Neither calculated nor measured, every value below is a machine-learned model's estimate of what the named method would find. Some random noise has been added.

Within the ML-predicted r2SCAN approximation, the segregation energy per atom (most stable interface position minus a position inside the semiconductor) for an extra F atom between lattice sites at the interface of Cd on SiGe(110) (remark: an idealized interface) takes the value -1.1 eV.
As for Cr(110) on TiSi-ended Mn5Si3-type Ti5Si3(10-11) with a sheet density of 3.3e14 Cl atoms per cm² between them (remark: not checked against measurements), the relaxed film-substrate work of separation with ML-predicted r2SCAN comes out at 2.44 J/m².
The ML-predicted HSE06 functional places the sequential binding energy (energy with which the preformed neutral cluster holds one further neutral interstitial) for the N interstitial bound to a vacancy with four N on neighbouring lattice sites in germanium at about 2.6 eV.
ML-predicted r2SCAN puts the segregation energy (minimum dopant energy over interface sites minus its energy within the semiconductor) for an extra Al atom between lattice sites at the interface between Mo3Ge and Ge(110) (remark: an idealized interface) at -3.3 eV.
Turning to the NbNi3/Si(001) interface with the Sn-on-Si substitution (remark: an idealized interface), the ML-predicted r2SCAN bulk-to-interface segregation energy amounts to -0.1 eV.
The ML-predicted HSE06 data give the binding energy (energy released when two neutral defects form a neutral pair) for an extra Ta atom between lattice sites in the first coordination shell of one Pt atom in place of a host Si atom in Si2N2O as about 9.02 eV.
System: a dopant-vacancy complex of composition B3V in germanium with Pt at an interstitial site attached; functional: ML-predicted HSE06; interstitial binding energy (relative to the existing neutral cluster and a distant neutral interstitial, positive if bound): 4.07 eV.
The predicted binding energy (cost of moving the two defects far apart, all species neutral) for zinc-blende ZnTe containing Bi on the Zn sublattice and the B_Zn substitutional defect as nearest neighbours, using ML-predicted HSE06, is 0.63 eV.
The ML-predicted HSE06 value of the pairwise binding energy for CdTe (F-43m) with the Sb_Te substitutional defect sitting right next to substitutional H on the Te site (remark: all defects neutral) is 0.50 eV.
The table lists the ML-predicted r2SCAN minimum segregation energy (interface minus semiconductor interior, at the most favourable site) for interstitial Mo in the interfacial region of TaV2/Si(110) (remark: an idealized interface) as -3.3 eV.
For Pd(001) deposited over 12.2 atoms/nm² of Zr on RuO2(110) (rutile structure) (remark: this method has passed no lab check, and failed one on pairs that react), the ML-predicted r2SCAN+rVV10 interfacial work of separation (both surfaces relaxed, impurity retained by the one that binds it more strongly) is about 5.21 J/m2.
